A fitted model's guesses (not first-principles results).

[ML-r2SCAN+rVV10] In7BP8 (F-43m): vibrational free energy at 200 K = 22.5 meV/atom
[ML-r2SCAN] Ti6Sn2O (P-3m1): vibrational free energy at 200 K = 23.6 meV/atom
[ML-r2SCAN+rVV10] ordered Zn0.5CdHg0.5SeO (Cm): vibrational free energy at 200 K = 3.1 meV/atom
[ML-r2SCAN] RaMgAsF (P4/nmm): vibrational free energy at 200 K = 5.2 meV/atom
[ML-r2SCAN+U+rVV10] Fe5Cl14F2 (P21): vibrational free energy at 200 K = 10.8 meV/atom
[ML-r2SCAN] NaSiNbO5 (P21/c): vibrational free energy at 200 K = 69.3 meV/atom
[ML-r2SCAN] NaLuTi12W2O33 (P3): vibrational free energy at 200 K = 61.1 meV/atom
[ML-r2SCAN+U] Sr5Ho8Mn4O21 (strontium holmium manganese oxide) (I4/m): vibrational free energy at 200 K = 36.8 meV/atom
[ML-r2SCAN] Sr2ZnGe3(PO4)6 (P1): vibrational free energy at 200 K = 84.3 meV/atom
[ML-r2SCAN] Cs6Rb3V2Cu3Se11 (C2/c): vibrational free energy at 200 K = -21.6 meV/atom
[ML-r2SCAN] B8BiAs7 (F-43m): vibrational free energy at 200 K = 68.0 meV/atom
[ML-r2SCAN] MgGaAlSnN4 (P-421c): vibrational free energy at 200 K = 73.9 meV/atom
[ML-r2SCAN] BaPb2O2S (P21/m): vibrational free energy at 200 K = 5.3 meV/atom
[ML-r2SCAN+rVV10] Li3Y2In3P6S21 (C2/c): vibrational free energy at 200 K = 29.3 meV/atom
[ML-r2SCAN] Na4NpS5 (sodium neptunium sulfide) (I4/m): vibrational free energy at 200 K = 10.4 meV/atom
[ML-r2SCAN+U] La2ZnVO6 (lanthanum zinc vanadium oxide) (P21/c): vibrational free energy at 200 K = 43.8 meV/atom
[ML-r2SCAN] CaRuP (calcium ruthenium phosphide) (Pnma): vibrational free energy at 200 K = 22.1 meV/atom
[ML-r2SCAN+rVV10] AlPSe4 (I-4): vibrational free energy at 200 K = 12.8 meV/atom
[ML-r2SCAN+U] CaMgGe2O6 (C2/c): vibrational free energy at 200 K = 64.6 meV/atom
[ML-r2SCAN+U] Cu3(AsO4)2 (P-1): vibrational free energy at 200 K = 60.4 meV/atom
[ML-r2SCAN] Ca3ScRhO6 (calcium scandium rhodium oxide) (R-3c): vibrational free energy at 200 K = 51.6 meV/atom
[ML-r2SCAN+rVV10] CuGe(NH3)2(OH)6 (P-1): vibrational free energy at 200 K = 198.7 meV/atom
[ML-r2SCAN+rVV10] Ba2Ag2SbAs (P-6m2): vibrational free energy at 200 K = -22.6 meV/atom
[ML-r2SCAN] Cu3ScBa3 (R-3): vibrational free energy at 200 K = -25.8 meV/atom